formula  space group  case  functional  result
rhombohedral BiSc2S  R-3m, No. 166  (10-14) face  ML-RPBE  ΔE_ads(OH) at the RPBE level -1.07 eV
hexagonal Co3Tm2Si  P63/mmc, No. 194  (10-12) face  ML-r²SCAN  Ead of N using r²SCAN -1.87 eV
trigonal GaCoMn  P-3m1, No. 164  (10-11) face  an ML model of the study of adsorption in HSE06+D4 (starting from r2SCAN's structures)  energy change on hydrogen adsorption using the HSE06 hybrid functional with Grimme's D4 dispersion -0.66 eV
NiTe3N2  P-62m  (11-21) surface  an ML model of the study of adsorption in HSE06 (starting from r2SCAN's structures)  ΔE_ads(OH) at the HSE06 level 0.52 eV
orthorhombic InNiY2Ge5  Amm2, No. 38  (001) face  ML-RPBE  adsorption energy of atomic chlorine at the GGA-RPBE level -1.32 eV
tetragonal PdAuGe  P4/nmm, No. 129  (100) face  ML-BEEF-vdW, on RPBE's structures  BEEF-vdW adsorption energy of CO -0.44 eV
AcSc2Cu9  R-3m  (0001) surface  an ML model of the study of adsorption in HSE06+D4 (starting from r2SCAN's structures)  energy change on oxygen adsorption using the HSE06 hybrid functional with Grimme's D4 dispersion -1.66 eV
La4Ni3Zn  Pmm2  (001) surface  ML-r²SCAN  Ead of H using r²SCAN -0.73 eV